Pr2Al2CoNi3 in Cm was studied in ML-r2SCAN (remark: without LO-TO splitting), where its top optical phonon equals 327 cm-1. Ti4ZrO10 in Pnma was studied in ML-r2SCAN (remark: without LO-TO splitting), where its top optical phonon equals 847 cm-1. Ca2HgCdSe4 in I-42m was studied in ML-r2SCAN (remark: without LO-TO splitting), where its top optical phonon equals 234 cm-1. PdBi2Se4 in P4/ncc was studied in ML-r2SCAN (remark: without LO-TO splitting), where its top optical phonon equals 223 cm-1. AgLiTmF5 in P21/c was studied in ML-r2SCAN (remark: without LO-TO splitting), where its top optical phonon equals 532 cm-1. Rh2Fe3 in R-3m was studied in ML-r2SCAN (remark: without LO-TO splitting), where its top optical phonon equals 270 cm-1. Within ML-r2SCAN+U, Ca4OF6 in P42/nmc (remark: without LO-TO splitting) is found to have a top optical phonon of 493 cm-1. Within ML-r2SCAN, YI3O9 in Cc (remark: without LO-TO splitting) is found to have a top optical phonon of 842 cm-1. Within ML-r2SCAN+rVV10, CrSbTe3 in R3m (remark: without LO-TO splitting) is found to have a top optical phonon of 222 cm-1. Ca2ZnB2O6 in R-3m was studied in ML-r2SCAN (remark: without LO-TO splitting), where its top optical phonon equals 1261 cm-1. Au2ZnO4 in C2/m was studied in ML-r2SCAN (remark: without LO-TO splitting), where its top optical phonon equals 655 cm-1. C16H12K2O6 in P21/c was studied in ML-r2SCAN+rVV10 (remark: without LO-TO splitting), where its top optical phonon equals 3282 cm-1.